Predictions of a model fitted to DFT for possibly hypothetical materials:

Within ML-r²SCAN+rVV10, Si7H9NaF4O4S2 (P-1) is found to have a DOS effective mass md* of the conduction band of 3.0 m0.